ML-r2SCAN+U predicts that Rb3MnH7 in Cm has a mh of 31.5 m₀. ML-r²SCAN gives TmYZr2O7 in Imma, orthorhombic a modulus of rigidity of 99 GPa. ML-r2SCAN+rVV10 predicts that Nb2PTe2 in R-3m has a bare plasma frequency ωpl of 3.43 eV. ML-r²SCAN predicts that Au2O2(SO4) in Pc, monoclinic has a mh of 5.8 m₀. ML-r2SCAN+rVV10 with HSE06 band edges predicts that the interface between Hf (0001) and MgCO3 (10−14) has an n-type Schottky barrier of 2.07 eV. ML-r²SCAN predicts that HgCd2S3 in Imm2, orthorhombic (remark: without LO-TO splitting) has a highest Γ-point phonon frequency of 288 1/cm. ML-r²SCAN gives Cr2Ni5Ru in Immm a modulus of rigidity of 102 GPa. ML-r²SCAN predicts that V4Mo3O in P4/mmm, tetragonal has a bare plasma frequency ωpl of 4.77 eV. ML-r²SCAN gives Th8Al4H11 in I4/mcm a ΔEf of -0.48 eV/atom. ML-r2SCAN with hybrid band edges gives amorphous In0.7La0.3O0.91N0.39 on GaN (remark: a learned potential made the glass; this method failed a lab check) a conduction band discontinuity ΔEc (positive if higher in In0.7La0.3O0.91N0.39) of -0.95 eV. ML-r2SCAN+rVV10 with HSE06 band edges predicts that the interface between Cu (001) and SnO2 (101) has an n-type Schottky barrier of -0.05 eV. ML-r2SCAN with HSE06 band edges gives 4H-SiC (0001) contacted by V3Pt (remark: this method failed a lab check) an n-type Schottky barrier of 1.06 eV. ML-r2SCAN with HSE06 band edges gives N on O's site in BaZr5O11 in P21/c (remark: further charges may be stable) an acceptor ionization energy (0/−) of 1.96 eV. ML-r²SCAN gives a (101)-oriented ScCu2Ge2 surface in I4/mmm, tetragonal a work function of 3.65 eV. ML-r²SCAN predicts that Zn2Ga2O5 in P2_1, monoclinic has an optical dielectric constant calculated with r2SCAN of 3.69. ML-r²SCAN gives Sr2(O2)2·H2O in Fmm2 an incompressibility of 48.2 GPa.